Source of all values: a machine-learned model estimating the named method's output, not calculations or measurements. Some random noise has been added.

Evaluating the binding energy (neutral pair relative to its separate neutral parts, positive if bound) for the Au_Ga substitutional defect directly beside Cu at an interstitial site in zinc-blende GaAs with ML-HSE06 gives 1.4 eV.
The ML-r2SCAN functional places the dopant segregation energy (positive if the dopant prefers the semiconductor interior to every interface site) for HfRu (relaxed from COD 1538250) on Si(110) with the W interstitial at the interface (remark: an idealized interface) at about -3.5 eV.
For the amorphous Al0.6Si0.4O1.7/Si(001) interface with the Ag_i defect (remark: an idealized interface; a learned potential made the glass), ML-r2SCAN gives the segregation energy (negative when the best interface site is more stable than a site inside the semiconductor) as -1.7 eV.
ML-HSE06 puts the neutral binding energy (referenced to the two isolated neutral defects, positive if pairing is favoured) for interstitial Ru in the first coordination shell of Hf at an interstitial site in Ge (Fd-3m) at about 1.78 eV.
For the defect binding energy (pair and separate parts all uncharged, positive means bound) of the 1NN complex of one As atom in place of a host Si atom with Bi on the C sublattice in 3C-SiC, ML-HSE06 yields 1.30 eV.
Density functional theory with ML-r2SCAN puts the segregation energy per dopant atom for interstitial W at an interface site in the LaSn3/Si(001) stack (remark: an idealized interface) at -1.92 eV.
For the Pt/Ge(110) heterointerface hosting an interstitial Pd atom (remark: an idealized interface), we find the ML-r2SCAN segregation energy (best interface site versus semiconductor bulk, negative values favour pile-up) to be -2.0 eV.
In the case of Cu on a host lattice site next to Ca at a site normally held by Ge in Ge (Fd-3m), the pair binding energy (energy of the isolated neutral defects minus that of the neutral pair) from ML-HSE06 is 2.1 eV.
For the Sb_Si substitutional defect at the Ni2B/Si(111) interface (remark: an idealized interface), the segregation energy expected from ML-r2SCAN is -0.01 eV.
Modelling the AgMg(110)-on-wurtzite-type GaN(10-10) interface carrying 1.00 ML of O (remark: not checked against measurements) with ML-r2SCAN, one finds that the interfacial work of separation (both surfaces relaxed, impurity retained by the one that binds it more strongly) is 0.5 J/m².
